Estimates for ideal, clean interfaces

cubic HoTl(100) on top of hexagonal Hf2S(10-10) by estimated r2SCAN+rVV10 => work of separation 2.2 J/m²
Be(0001) on MoN(0001) (δ-MoN structure) by estimated r2SCAN+rVV10 (remark: this method has passed no lab check, and failed one on pairs that react) => work of separation 3.68 J/m²